Estimates from a network trained on simulations for materials that may not exist (not calculations).

ML-r2SCAN+rVV10 shifted to the HSE06 gap gives ordered CuTe0.5SeS0.5 in No. 9 a birefringence (λ = 589 nm) of 0.9.